# Estimates from a network trained on simulations for known or invented materials (not simulated directly)

| Compound | Functional | Remark | Effective work function [eV] |
|---|---|---|---|
| Os₃Hf/amorphous HfO₂ stack | ML-r2SCAN | a learned potential made the glass; this method failed a lab check | 4.0 |
| crystalline Mo₃WN₄/amorphous Al₂O₃ stack | ML-r2SCAN | a learned potential made the glass; this method failed a lab check | 4.3 |
| AgRu/amorphous HfSiO₄ stack | ML-r2SCAN | a learned potential made the glass; this method failed a lab check | 4.2 |
| Pb₃Ba/amorphous HfO₂ stack | ML-r2SCAN | a learned potential made the glass; this method failed a lab check | 3.4 |
| largely disordered Al₃Hf/amorphous Al₂O₃ stack | ML-r2SCAN | a learned potential made the glass; this method failed a lab check | 3.6 |
| crystalline HfRu/amorphous Al₂O₃ stack | ML-r2SCAN | a learned potential made the glass; this method failed a lab check | 3.9 |
| Ir3Ru on amorphous SiO2 | ML-r2SCAN | a learned potential made the glass; this method failed a lab check | 4.7 |
| Au₃Ba/amorphous SiO₂ stack | ML-r2SCAN | a learned potential made the glass; this method failed a lab check | 3.1 |
| crystalline Mo3ZrC4 on amorphous HfO2 | ML-r2SCAN | a learned potential made the glass; this method failed a lab check | 4.2 |
| Cu₃Mg/amorphous ZrO₂ stack | ML-r2SCAN | a learned potential made the glass; this method failed a lab check | 3.7 |
| crystalline ScZr/amorphous HfO₂ stack, with 2 interfacial O atoms per nm² | ML-r2SCAN | a learned potential made the glass; this method failed a lab check | 3.4 |
| crystalline TaZr/amorphous Al₂O₃ stack, with 2 interfacial O atoms per nm² | ML-r2SCAN | a learned potential made the glass; this method failed a lab check | 3.7 |
| BeGa/amorphous HfSiO₄ stack | ML-r2SCAN | a learned potential made the glass; this method failed a lab check | 4.0 |
| Hf₃Sr/amorphous SiO₂ stack | ML-r2SCAN | a learned potential made the glass; this method failed a lab check | 2.9 |
| PtTi/amorphous HfSiO₄ stack, with 7 interfacial O atoms per nm² | ML-r2SCAN | a learned potential made the glass; this method failed a lab check | 4.7 |
| Cr3Bi on amorphous ZrO2 | ML-r2SCAN | a learned potential made the glass; this method failed a lab check | 4.2 |